ML-r2SCAN, quasi-harmonic to first order predicts that Pt₂Nb (space group Immm, No. 71) has an α_V/3 at 300 K (r2SCAN) of 8.2 ppm/K. ML-r2SCAN meta-GGA predicts that Ca₄SiGe₃O₁₂ (space group Pmmn, No. 59) has a direction-averaged coefficient of linear thermal expansion (CLTE) at 300 K of 7.9 ppm/K. ML-r2SCAN+rVV10 predicts that Rh₄Cu₈TiHf₃ (space group P4̄b2, No. 117) has a direction-averaged coefficient of linear thermal expansion (CLTE) at 300 K of 10.1 ppm/K. ML-r2SCAN, quasi-harmonic to first order predicts that Ba2LaNd3O4F8 (space group I4/mmm) has an α_V/3 at 300 K (r2SCAN) of 14.4 ppm/K. ML-r2SCAN, quasi-harmonic to first order predicts that SnZn₄Au₄ (space group I4/m, No. 87) has an α_V/3 at 300 K (r2SCAN) of 20.0 ppm/K. ML-r2SCAN meta-GGA predicts that Ho2Sc2Mo3N8 (space group P3m1) has a direction-averaged coefficient of linear thermal expansion (CLTE) at 300 K of 6.0 ppm/K. ML-r2SCAN, quasi-harmonic to first order gives RbZnIn2P3 (space group Ama2) an α_V/3 at 300 K (r2SCAN) of 12.7 ppm/K. ML-r2SCAN, quasi-harmonic to first order gives WAl₂Mn₅Ta₃Sc₆ (space group I4/mmm, No. 139) an α_V/3 at 300 K (r2SCAN) of 9.3 ppm/K. ML-r2SCAN, quasi-harmonic to first order gives AuPt₉Pd₂ (space group Pmm2, No. 25) an α_V/3 at 300 K (r2SCAN) of 9.9 ppm/K. ML-r2SCAN, quasi-harmonic to first order predicts that Fe₂Cr₄V₄Ge₃ (space group R3m, No. 160) has an α_V/3 at 300 K (r2SCAN) of 8.9 ppm/K. ML-r2SCAN+rVV10 predicts that chalcopyrite SnMgSb₂ has a direction-averaged coefficient of linear thermal expansion (CLTE) at 300 K of 4.7 ppm/K. ML-r2SCAN meta-GGA predicts that Fe₂B (space group I4/mcm, No. 140) has a direction-averaged coefficient of linear thermal expansion (CLTE) at 300 K of 9.1 ppm/K.